crystal	space group	case	method	remark	result
Na6UIn2Sn6O15	P-1	-	ML-r2SCAN+rVV10	-	bulk modulus 49 GPa
a-TaSiMgO$_x$N$_y$ (Ta:Si:Mg = 48:43:9, O:N = 83:17)	-	-	ML-HSE06	a learned potential made the glass	predicted gap with tail states 3.8 eV
a-YZrO$_x$N$_y$ (Y:Zr = 53:47, O:N = 62:38)	-	-	ML-r2SCAN with HSE06's shift	a learned potential made the glass; this method failed a lab check	predicted Tauc gap 3.3 eV
Mg2SbSe	R-3m	-	ML-r2SCAN	-	formation energy -0.8 eV/atom
LiZn$_7$Ti$_8$N$_{16}$	P1	-	ML-r2SCAN	-	formation energy -1.0 eV/atom
YRh2Ge2	I4/mmm	-	ML-r2SCAN	-	shear modulus 72 GPa
La$_4$AcN$_5$	Immm	-	ML-G0W0 with spin-orbit coupling	-	predicted band gap 0.7 eV
amorphous Ga49In35Zn16 oxide	-	-	ML-r2SCAN	a learned potential made the glass	static dielectric constant 13
MnS$_6$F$_2$	C2/m	-	ML-r2SCAN+rVV10	without LO-TO splitting	highest zone-center phonon frequency 521 cm-1
film of Ga on InAlP$_2$(110)	-	-	ML-r2SCAN	-	interface energy 0.5 J/m²
PtTe(0001) (R$\bar{3}$m) on top of Al$_2$O$_3$(01$\bar{1}$2) (R$\bar{3}$c)	-	-	ML-r2SCAN+rVV10	this method failed a lab check	work of separation 0.5 J/m²
SnGa$_2$S$_4$	I$\bar{4}$	-	ML-PBEsol	-	formation energy -0.6 eV/atom
TaN(100) (Fm$\bar{3}$m) contact on CaZn$_2$As$_2$(10$\bar{1}$1) (P$\bar{3}$m1)	-	-	ML-r2SCAN+rVV10 with HSE06 band edges	this method failed a lab check	electron barrier 0.5 eV
monoclinic TbSn3Bi5 (110)	P2/m	-	ML-r2SCAN+rVV10	-	surface energy 0.5 J/m2
BaGe$_2$O$_3$	Pnma	-	ML-r2SCAN+rVV10	-	mean electron effective mass 0.8 m_e
Bi$_2$CoTi	Fm$\bar{3}$m	neutral cobalt-site vacancy, Co-rich	ML-r2SCAN	-	formation energy -0.4 eV
MgTaBN$_2$O$_2$	P$\bar{1}$	-	ML-r2SCAN	-	static dielectric constant 18
Ti2CuGe4	Cmcm	(151) surface	ML-r2SCAN	-	work function 4.5 eV
CsTlTiSe$_3$	C2/m	(10$\bar{1}$) surface, from the bulk band edges	ML-r2SCAN+rVV10	-	ionization energy 4.9 eV
KSr2(CN2)2	P3m1	-	ML-r2SCAN	-	phonon-limited resistivity at 300 K 53 μΩ cm
a-As$_{28}$In$_7$Se$_{65}$	-	-	ML-r2SCAN+rVV10	a learned potential made the glass	formation energy -0.1 eV/atom
CoTeSe	P3m1	-	ML-r2SCAN+rVV10	-	plasma frequency 4.6 eV
Cu3AlO3	P-3	-	ML-r2SCAN+U	-	predicted band gap 0.4 eV
amorphous Ge25Te36S39	-	-	ML-r2SCAN+rVV10	a learned potential made the glass	Young's modulus 18 GPa
TiVHN	P6$_3$mc	-	ML-r2SCAN, quasi-harmonic to first order	-	mean linear thermal expansion at 300 K by r2SCAN 7 10⁻⁶/K
C$_{14}$H$_{14}$CuBr$_2$O$_6$	P$\bar{1}$	-	ML-r2SCAN+rVV10	-	mean electron effective mass 21 m_e
Ti9Mn2Ga2Fe4Ir	P1	neutral Ti vacancy, Ti-rich	ML-r2SCAN	-	formation energy 1.6 eV
Pd$_5$As	C2/m	-	ML-r2SCAN	-	predicted band gap 0.0 eV
KCoRuF6	P3	-	ML-r2SCAN+U	-	predicted band gap 1.1 eV
LiSr$_3$SnSe$_3$	R3	-	ML-r2SCANh	-	predicted band gap 1.8 eV
ZnAu$_3$Ag$_2$	C2/m	-	ML-r2SCAN	-	plasma frequency 7.6 eV
a-As$_5$Ge$_{46}$P$_{22}$Te$_{27}$	-	-	ML-r2SCAN+rVV10	a learned potential made the glass	formation energy 0.1 eV/atom